Surrogate-model predictions

Formula & Symmetry & System & Functional & Remark & Result \\
\hline
monoclinic ZrO2 & P21/c & V_Zr-V_Zr complex & ML-predicted HSE06 & shallow levels aren't counted & -3/-4 charge-state transition energy above the VBM 2.15 eV \\
Hf0.5Zr0.5O2 in hafnia's polar orthorhombic form, with Hf and Zr in alternate (001) planes & - & Ti substituting for Zr with N on the O sublattice as its nearest neighbour & ML-HSE06 & shallow levels aren't counted & ε(+3/+1) above the valence band maximum 1.98 eV \\
zinc-blende InP & F-43m & I_P substitution next to Te at a P site & ML-estimated HSE06 & shallow levels aren't counted & transition level above valence band (+3/+1) 0.98 eV \\
w-AlN & - & Na_Al substitutional defect adjacent to Ag at a site normally held by Al & surrogate HSE06 & shallow levels aren't counted & -1/-2 level, VBM-referenced 1.73 eV \\
alpha-Al2O3 & - & nearest-neighbor pair of Ca at an Al site and a Be_Al substitution & estimated HSE06 & shallow levels aren't counted & (+1/0) level measured from the valence band maximum 0.92 eV \\
bulk 2H-MoS2 & - & aluminum on the molybdenum site next to an oxygen atom occupying a sulfur site & ML-HSE06 & shallow levels aren't counted & position of the -2/-3 level above the VBM 1.07 eV \\
tetragonal rutile SnO2 & - & Ge on the Sn sublattice adjacent to the Mg_Sn substitutional defect & ML-predicted HSE06 & shallow levels aren't counted & transition level for +2/+1 relative to the VBM 0.08 eV \\
4H-SiC & - & nearest-neighbor pair of an O_i interstitial and a Sc_Si substitution & ML-HSE06 & shallow levels aren't counted & transition level above valence band (-1/-3) 2.93 eV \\
zircon (ZrSiO4) & - & F interstitial adjacent to substitutional Sr on the Zr site & surrogate HSE06 & shallow levels aren't counted & transition level above valence band (-1/-2) 1.85 eV \\
rock-salt MgO & - & single Sb atom replacing Mg as a nearest neighbour of B at a site normally held by Mg & ML-HSE06 & shallow levels aren't counted & +4/+2 level relative to the VBM 2.46 eV \\
ferroelectric orthorhombic HfO2 & - & nearest-neighbor pair of a Fe interstitial and Ta in place of one Hf atom & ML-estimated HSE06 & shallow levels aren't counted & -1/-3 level relative to the VBM 5.21 eV \\
α-quartz SiO2 & P3221 & P occupying one O site in the first coordination shell of the P_Si substitutional defect & estimated HSE06 & shallow levels aren't counted & +3/+2 level, VBM-referenced 0.35 eV \\
bixbyite In2O3 & - & Ca on In's site next to Ca on In's site & ML-estimated HSE06 & shallow levels aren't counted & position of the 0/-1 level above the VBM 1.18 eV \\
bixbyite Y2O3 & - & interstitial K as a nearest neighbour of a vacant Y site & estimated HSE06 & shallow levels aren't counted & transition level above valence band (+2/+1) 0.56 eV \\
wurtzite GaN & P63mc & complex of a gallium atom at an interstitial site and an extra, interstitial nitrogen atom & estimated HSE06 & shallow levels aren't counted & (+3/+2) level measured from the valence band maximum 0.34 eV \\
InGaZnO4 & P2/m & Re on Ga's site next to Ti on Zn's site, an ordered alloy & surrogate HSE06 & shallow levels aren't counted & transition level above valence band (+3/+2) 2.18 eV \\